In6P2Se3S3 (Pnma) by ML-DFT-r2SCAN (remark: without LO-TO splitting) => top zone-centre optical mode 375 1/cm
Cs4SiTe4 (R3) by ML-r2SCAN+rVV10 (remark: without LO-TO splitting) => top zone-centre optical mode 329 1/cm
La2ScAlS6 (P21/c) by ML-DFT-r2SCAN (remark: without LO-TO splitting) => top zone-centre optical mode 384 1/cm
RhP3O9 (P-1) by ML-DFT-r2SCAN (remark: without LO-TO splitting) => top zone-centre optical mode 1285 1/cm